Output of a DFT surrogate for known or invented materials:

Formula, Symmetry, Case, Functional, Work function φ [eV]
Sm2MgBe2, "P21/m, no. 11", (001) facet, ML-r2SCAN, 3.12